Note: every value here is a machine-learned estimate of the named method's result; none was calculated or measured. Some random noise has been added.

For reference, the ML-estimated HSE06 association energy (energy released on pairing, with all species neutral) for a defect pair in SiO2 (P3221) with Mg occupying one Si site next to Te at a site normally held by O is 3.8 eV.
Going by ML-estimated HSE06, the complex binding energy (sum of the two neutral formation energies minus that of the neutral pair) for the first-neighbour pair formed by a single Ni atom replacing Sr and a single Li atom replacing Ti in tetragonal SrTiO3 should be about 2.9 eV.
If ML-estimated HSE06 is used for the 1NN complex of a single Al vacancy with the Br-on-O substitution in Al2O3 (C2/m) (remark: all defects neutral), the resulting defect-pair binding energy is 7.77 eV.
For the defect-defect binding energy of the Be-on-Si substitution as a nearest neighbour of the Sc_i defect in SiC (P63mc) (remark: all defects neutral), ML-estimated HSE06 yields 5.40 eV.
Entry for the first-neighbour pair formed by a single Al interstitial and the Hf-on-Ti substitution in TiO2 (I41/amd): ML-estimated HSE06 neutral complex binding energy = 1.0 eV.
According to ML-estimated HSE06, the defect-pair binding energy (all species neutral, positive for attraction) for S on the Se sublattice and N occupying one Se site on neighbouring sites in bulk 2H-WSe2 equals 0.62 eV.
Checked the ML-estimated HSE06 binding energy (energy released when two neutral defects form a neutral pair) for the Cl_O substitutional defect directly beside interstitial Mn in SnO and got -0.2 eV.
According to ML-estimated HSE06, the binding energy (cost of moving the two defects far apart, all species neutral) for the Sb-on-Al substitution directly beside Si at a site normally held by Al in θ-Al2O3 equals about 0.83 eV.
If you need the pairwise binding energy for a defect pair in zircon, ZrSiO4 with an interstitial Nb atom next to an extra Au atom between lattice sites (remark: all defects neutral), ML-estimated HSE06 gives 2.7 eV.
With exchange and correlation described by ML-estimated HSE06, the defect-defect binding energy for substitutional Te on the O site directly beside substitutional Mg on the Sc site in Sc2O3 (remark: all defects neutral) is about 2.12 eV.
Result for GeO2 (P42/mnm) with an interstitial F atom sitting right next to the vanadium interstitial, ML-estimated HSE06 level, neutral-state binding energy: about 4.0 eV.
Evaluating the complex binding energy (sum of the two neutral formation energies minus that of the neutral pair) for the first-neighbour pair formed by substitutional Zn on the Al site and Zr at an interstitial site in θ-Al2O3 with ML-estimated HSE06 gives about 6.74 eV.
Next is monolayer WSe2 containing one C atom in place of a host Se atom and the Sn-on-W substitution as nearest neighbours, where ML-estimated HSE06 puts the pair dissociation energy (energy needed to split the neutral pair into isolated neutral defects) at 0.8 eV.
Property: neutral-pair binding energy; system: one vanadium atom in place of a host Ga atom next to Mn substituting for Ga in β-Ga2O3; ML-estimated HSE06 value: 0.17 eV.
For a single Au atom replacing Zn as a nearest neighbour of the Zn vacancy in ZnSe, the pairing energy (isolated neutral defects minus neutral pair, positive if bound) expected from ML-estimated HSE06 is 0.1 eV.
With exchange and correlation described by ML-estimated HSE06, the defect-pair binding energy for a single S interstitial immediately neighbouring Ti on the Si sublattice in ZrSiO4 (remark: all defects neutral) is about 1.1 eV.
